Approximate values from a learned model for real and hypothetical materials

With ML-DFT (PBEsol), we obtain for the Zr7Al4In3Pt(10-1) surface (space group C2/m) a work function φ of 4.03 eV.